Approximate values: calculated results with some random noise added.

For hydrogen in an interstitial position next to a vacancy on the aluminum sublattice in corundum (aluminium oxide) (remark: the host may rearrange around v_Al–H_i(-4); v_Al–H_i(-4) may not be converged), the (4-/2-) charge transition level above the VBM expected from approximate PBE0 is 8.51 eV.
At the approximate DFT-r2SCAN level, the (2-/-) charge transition level above the VBM for substitutional aluminum next to substitutional aluminum in silicon is about 1.1 eV.
Here the (3-/2-) charge transition level above the VBM for a vacancy on the zinc sublattice next to nitrogen at the tellurium position in zinc telluride (remark: N_Te–v_Zn can rearrange into a lower defect) is given by approximate DFT-r2SCAN as 1.25 eV.
In the case of tellurium at the arsenic position next to nitrogen at the arsenic position in gallium(III) arsenide (remark: the host may rearrange around N_As–Te_As(-1); at or just beyond a band edge in HSE06), the (-/+) charge transition level above the VBM from approximate DFT-HSE06 is about 0.98 eV.
The approximate PBE0 number for the (2-/0) charge transition level above the VBM of O on N's site next to P on Si's site in beta-Si3N4 (P63/m) is about 4.7 eV.
System: lithium in an interstitial position next to carbon at the oxygen position in monoclinic gallia (remark: the host may rearrange around C_O–Li_i(+3); the host may rearrange around C_O–Li_i(+4)); functional: approximate DFT-HSE06; (3+/4+) charge transition level above the VBM: about 1.54 eV.
Here the (+/2+) charge transition level above the VBM for F on O's site next to N on O's site in MgO (Fm-3m) is given by approximate PBE0 as 1.32 eV.
Approximate DFT-r2SCAN acceptor ionization energy (-/0) for silicon at the boron position next to magnesium at the boron position in h-boron nitride (remark: the host may rearrange around Mg_B–Si_B(-1)): about 3.90 eV.
The approximate DFT-r2SCAN result for the (3+/4+) charge transition level above the VBM of nitrogen at the oxygen position next to gallium at the aluminum position in corundum (aluminium oxide) (remark: Ga_Al–N_O(+4) may not be converged) is -0.43 eV.
Q: What is the approximate DFT-HSE06 (0/+) charge transition level above the VBM for hydrogen in an interstitial position next to boron at the carbon position in 4H-silicon carbide (remark: at or just beyond a band edge in HSE06)? A: -0.3 eV.
Method: approximate DFT-r2SCAN; property: (+/2+) charge transition level above the VBM; structure: a vacancy on the titanium sublattice next to a vacancy on the oxygen sublattice in tetragonal strontium titanium oxide (I4/mcm, no. 140) (remark: sensitive to the host's soft mode; the perfect host can distort, which the reference lacks; the host may rearrange around v_O–v_Ti(+2); a lower state of v_O–v_Ti(+2) may be missing; the host may rearrange around v_O–v_Ti(+1)); value: about 0.54 eV.
We report the approximate DFT-r2SCAN (0/+) charge transition level above the VBM for an oxygen self-interstitial next to an oxygen self-interstitial in C-type yttrium(III) oxide as 0.43 eV.
Note that the approximate PBE0 (-/+) charge transition level above the VBM for strontium at the hafnium position next to carbon at the oxygen position in m-hafnium dioxide (remark: the host may rearrange around C_O–Sr_Hf(+1)) is about 3.70 eV.
The (2-/-) charge transition level above the VBM for a carbon self-interstitial next to vanadium at the silicon position in 4H-silicon carbide (remark: at or just beyond a band edge in HSE06), according to approximate DFT-r2SCAN, is about 3.04 eV.
The approximate PBE0 data give the acceptor ionization energy (-/0) for a vacancy on the indium sublattice next to a zinc-on-gallium antisite in monoclinic IGZO (P2/m, no. 10, an ordered alloy) (remark: Zn_Ga–v_In(0) can rearrange into a lower defect; the host may rearrange around Zn_Ga–v_In(0); the host may rearrange around Zn_Ga–v_In(-1); Zn_Ga–v_In can rearrange into a lower defect) as 1.70 eV.
